Estimates, from a fitted model

# ML-estimated unit-cell parameter a [Å]; ML-estimated thermal conductivity [W/(m K)]; ML-estimated shear modulus [GPa]
K9Ga3As8O29 (P-3c1) = 7.35 1.8 21.5
Mn2Si3Se3 (R3) = 6.47 3.6 27.6
GdNaZnP2 (P-3m1) = 4.149 2.7 36.6
Sm6FeBi2 (P-62m) = 8.66 1.2 26.5